These calculated values have been blurred a little, so none is exact

[approximate HSE06] 4H-silicon carbide, (V_{C}–V_{C}) defect complex: Eb (V_{C}[2+] + V_{C}[2+] ⇌ (V_{C}–V_{C})[4+], positive if bound) = -1.47 eV